Values estimated by a neural network for known or invented materials (not simulated directly)

Calculations on Ag15BiAs2Se14 in P213 with ML-r2SCAN meta-GGA yield a P-wave velocity V_P of 2.97 km s⁻¹. Calculations on Y₆As₃Ga₂S in C2/m, No. 12 with ML-r2SCAN meta-GGA yield a ratio of bulk modulus to shear modulus of 1.64. With ML-r2SCAN meta-GGA, we obtain for YAuZn₃ in I4mm, No. 107 a max. plasma freq. of 6.80 eV. Calculations on Mn₃ZnC₂ in P6₃/mmc, No. 194 with ML-r2SCAN meta-GGA yield a density of states at the Fermi level of 0.327 per eV per atom.